Values estimated by a neural network for real and hypothetical materials:

[ML-r2SCAN+rVV10] BiFe3(1 0 0) surface (space group Pm-3m): work function = 4.16 eV
[ML-r2SCAN] RhVTe4 (space group Cm), neutral Rh vacancy, Rh-rich: ΔEf = 2.23 eV
[ML-r2SCAN+rVV10 with HSE06 band edges] 1L-PdSe2 in contact with Pd(111) (remark: this method failed a lab check): ΦBn = 1.03 eV
[ML-r2SCAN] PbInNb16Si6C8 (space group P-6m2): shear modulus = 100 GPa